Within ML-r2SCAN, In6Pt3La2 (P4/mmm, #123) is found to have an imaginary part of the interband dielectric function at 5 eV of 7.2.